formula  symmetry  case  functional  surface energy [J/m2]
Li2InGe  Pmma  (112) surface  ML-r2SCAN meta-GGA  0.6